Si0.75Ge0.25/Si0.1875Ge0.8125 on Ge(001) / ML-HSE06+SOC (remark: this method failed a lab check) / ΔE_v (Si0.75Ge0.25 relative to Si0.1875Ge0.8125) -0.29 eV
GaAs/GaP0.375Sb0.625 on GaAs(001) / ML-HSE06+SOC (remark: this method failed a lab check) / ΔE_v (GaAs relative to GaP0.375Sb0.625) -0.65 eV
GaAsP (P fraction 0.1875)/Al0.125Ga0.875As0.4375P0.5625 interface, (110) orientation, at the in-plane lattice constant of Ge / ML-HSE06+SOC (remark: this method failed a lab check) / ΔE_v (GaAs0.8125P0.1875 relative to Al0.125Ga0.875As0.4375P0.5625) 0.19 eV
HgMgTe (Hg fraction 0.6875)/InAlSb (In fraction 0.8125) interface, (001) orientation, at the in-plane lattice constant of InAs0.3125Sb0.6875 / ML-HSE06+SOC (remark: this method failed a lab check) / ΔE_v (Hg0.6875Mg0.3125Te relative to In0.8125Al0.1875Sb) -0.38 eV
ZnCdSe (Zn fraction 0.1875)/Zn0.4375Cd0.5625S0.6875Te0.3125 interface, (001) orientation, at the in-plane lattice constant of InP / ML-HSE06+SOC (remark: this method failed a lab check) / ΔE_v (Zn0.1875Cd0.8125Se relative to Zn0.4375Cd0.5625S0.6875Te0.3125) -0.26 eV
InGaP (In fraction 0.6875)/AlAsSb (Sb fraction 0.375) interface, (001) orientation, at the in-plane lattice constant of GaSb / ML-HSE06+SOC (remark: this method failed a lab check) / ΔE_v (In0.6875Ga0.3125P relative to AlAs0.625Sb0.375) -0.14 eV
Si0.59375Ge0.3125Sn0.09375/Si on Si0.25Ge0.75(110) / ML-HSE06+SOC (remark: this method failed a lab check) / ΔE_v (Si0.59375Ge0.3125Sn0.09375 relative to Si) 0.33 eV
InP/Hg0.125Zn0.875S0.4375Te0.5625 on InP(110) / ML-HSE06+SOC (remark: this method failed a lab check) / ΔE_v (InP relative to Hg0.125Zn0.875S0.4375Te0.5625) -0.12 eV
GaAsP (P fraction 0.3125)/AlAsSb (Sb fraction 0.75) interface, (110) orientation, at the in-plane lattice constant of GaAs / ML-HSE06+SOC (remark: this method failed a lab check) / ΔE_v (GaAs0.6875P0.3125 relative to AlAs0.25Sb0.75) -0.65 eV
Si0.75Ge0.125Sn0.125/Al0.6875Ga0.3125As0.1875P0.8125 interface, (001) orientation, at the in-plane lattice constant of GaAs0.1875P0.8125 / ML-HSE06+SOC (remark: this method failed a lab check) / ΔE_v (Si0.75Ge0.125Sn0.125 relative to Al0.6875Ga0.3125As0.1875P0.8125) 1.06 eV
GaAsP (P fraction 0.0625)/Al0.125Ga0.875As0.625Sb0.375 interface, (110) orientation, at the in-plane lattice constant of Ge / ML-HSE06+SOC (remark: this method failed a lab check) / ΔE_v (GaAs0.9375P0.0625 relative to Al0.125Ga0.875As0.625Sb0.375) -0.54 eV
In0.125Ga0.875As0.1875Sb0.8125/InAs interface, (001) orientation, at the in-plane lattice constant of InP / ML-HSE06+SOC (remark: this method failed a lab check) / ΔE_v (In0.125Ga0.875As0.1875Sb0.8125 relative to InAs) 0.60 eV
In0.5625Al0.0625Ga0.375As/Hg0.375Zn0.625S0.0625Se0.9375 on In0.5Al0.5As(001) / ML-HSE06+SOC (remark: this method failed a lab check) / ΔE_v (In0.5625Al0.0625Ga0.375As relative to Hg0.375Zn0.625S0.0625Se0.9375) 0.50 eV
MgSTe (Te fraction 0.5)/InAsP (P fraction 0.3125) interface, (110) orientation, at the in-plane lattice constant of Ge / ML-HSE06+SOC (remark: this method failed a lab check) / ΔE_v (MgS0.5Te0.5 relative to InAs0.6875P0.3125) -0.90 eV
GaAs/AlSb interface, (001) orientation, at the in-plane lattice constant of AlAs0.875Sb0.125 / ML-HSE06+SOC (remark: this method failed a lab check) / ΔE_v (GaAs relative to AlSb) -0.54 eV
MgS/In0.0625Ga0.9375As0.625Sb0.375 interface, (001) orientation, at the in-plane lattice constant of GaAs / ML-HSE06+SOC (remark: this method failed a lab check) / ΔE_v (MgS relative to In0.0625Ga0.9375As0.625Sb0.375) -2.49 eV